Calculated results with some random noise added

Calculations on Sr on Hf's site next to Y on Hf's site in monoclinic HfO2 with approximate HSE06 (remark: the host may rearrange around Sr_Hf–Y_Hf(-1)) yield a transition level above valence band (-1/-3) of 1.83 eV.